Estimates for ideal, clean interfaces

Task: estimate the estimated r²SCAN+rVV10 result for the trigonal ZrTe2(0001)/orthorhombic Cs2S3(110) interface (remark: this method failed a lab check: work of separation).
Answer: separation work 0.26 J/m^2

Q: What does estimated r²SCAN+rVV10 give for the tetragonal CuAu(001)/trigonal Ti2O(10-10) interface?
A: The separation work is 4.19 J/m^2.

Task: estimate the estimated r²SCAN+rVV10 result for Im-3m Fe(100) on F-43m AlAs(100) (remark: this method failed a lab check: work of separation).
Answer: separation work 3.02 J/m^2

Q: What does estimated r²SCAN+rVV10 give for the hexagonal Zr5Si3(10-10)/face-centered cubic Al(100) interface?
A: The separation work is 3.5 J/m^2.

Task: estimate the estimated r²SCAN+rVV10 result for the cubic Mo3Ge(111)/face-centered cubic Pt(111) interface.
Answer: separation work 4.9 J/m^2

Task: estimate the estimated r²SCAN+rVV10 result for Rh(001) on top of V2C(111) (remark: this method has passed no lab check, and failed one on pairs that react).
Answer: ideal work of separation (W_sep) 5.06 J/m^2

Q: What does estimated r²SCAN+rVV10 give for Pm-3m ScRh3(110) on Fm-3m InTe(111)?
A: The separation work is 2.66 J/m^2.

Q: What does estimated r²SCAN+rVV10 give for the α-Ga(111)/rhombohedral Sr2NBr(10-14) interface (remark: this method failed a lab check: work of separation)?
A: The separation work is 1.32 J/m^2.

Task: estimate the estimated r²SCAN+rVV10 result for the A15 Nb3Au(110)/tetragonal TaP(103) interface.
Answer: separation work 4.09 J/m^2

Task: estimate the estimated r²SCAN+rVV10 result for P4/mmm FeNi(001) on Fm-3m Mg2Si(110) (remark: this method failed a lab check: work of separation).
Answer: separation work 2.75 J/m^2

Q: What does estimated r²SCAN+rVV10 give for the tetragonal TiAlN2(001) [rock salt (100)]/orthorhombic Y3Ge5(001) interface?
A: The separation work is 2.4 J/m^2.

Task: estimate the estimated r²SCAN+rVV10 result for P-6m2 NbN(10-12) on Pbam PbZrO3(001) (remark: this method failed a lab check: work of separation).
Answer: separation work 2.95 J/m^2